compound	method	remark	result
LaCrO3(110)/Si2N2O(110) heterojunction	ML-r2SCAN+rVV10 with HSE06 band edges	-	conduction band step from Si2N2O to LaCrO3 -2.26 eV
Bi2GeO5(100)/BaMoO4(001) heterojunction	ML-r2SCAN+rVV10 with HSE06 band edges	-	conduction band step from BaMoO4 to Bi2GeO5 -1.16 eV
CdF2(110)/PtO2(100) heterojunction, fit 2	ML-r2SCAN+rVV10 with HSE06 band edges	-	conduction band step from PtO2 to CdF2 0.48 eV
CaPtO3(110)/NaBr(110) heterojunction	ML-r2SCAN+rVV10 with HSE06 band edges	-	conduction band step from NaBr to CaPtO3 -0.81 eV
Cmc21 Ca3Ti2O7(100) on P4mm BaTiO3(210), fit 3	ML-r2SCAN+rVV10 with HSE06 band edges	-	conduction band step from BaTiO3 to Ca3Ti2O7 0.18 eV
P21/c Ba3P14(010) on R-3m NiCl2(0001)	ML-r2SCAN+rVV10 with HSE06 band edges	-	conduction band step from NiCl2 to Ba3P14 0.41 eV
AlN(10-10)/Ga2AsP(100) [zincblende (110)] heterojunction	ML-r2SCAN+rVV10 with HSE06 band edges	-	conduction band step from Ga2AsP to AlN 1.65 eV
TiS2(0001)/Na3P(0001) heterojunction	ML-r2SCAN+rVV10 with HSE06 band edges	-	conduction band step from Na3P to TiS2 -0.38 eV
PbSe(110)/HgCdTe2(100) [zincblende (110)] heterojunction	ML-r2SCAN+rVV10 with HSE06 band edges	-	conduction band step from HgCdTe2 to PbSe 0.04 eV
P3221 CaIr2P2(10-10) on C2/m HgCdO2(11-1)	ML-r2SCAN+rVV10 with HSE06 band edges	-	conduction band step from HgCdO2 to CaIr2P2 0.64 eV
I4/mmm Dy2O2Te(102) on Fm-3m CeO2(111)	ML-r2SCAN+rVV10 with HSE06 band edges	4f levels left out	conduction band step from CeO2 to Dy2O2Te 0.73 eV
AgYTe2(100)/SnO2(110) heterojunction, fit 4	ML-r2SCAN+rVV10 with HSE06 band edges	-	conduction band step from SnO2 to AgYTe2 1.79 eV
MgF2(100)/InN(11-20) heterojunction	ML-r2SCAN+rVV10 with HSE06 band edges	-	conduction band step from InN to MgF2 4.29 eV
MoSe2(0001)/KBr(100) heterojunction	ML-r2SCAN+rVV10 with HSE06 band edges	-	conduction band step from KBr to MoSe2 -2.77 eV
ZrSe3(001)/TeO3(01-12) heterojunction	ML-r2SCAN+rVV10 with HSE06 band edges	-	conduction band step from TeO3 to ZrSe3 0.60 eV
Fm-3m Na2Te(111) on F-43m AlAs(110)	ML-r2SCAN+rVV10 with HSE06 band edges	-	conduction band step from AlAs to Na2Te 0.91 eV